Surrogate-model predictions

We ran ML-r²SCAN+rVV10 on the hexagonal Zn(10-10)/trigonal Co2AlSi2(01-11) interface and found that its work of separation (WoS) is 2 J/m².